# Approximate values from a learned model for materials that may not exist (not calculations)

- Sc6WO12 in R-3: ML-HSE06, on the structure from r2SCAN, of the electrons alone, at long wavelengths birefringence 0.042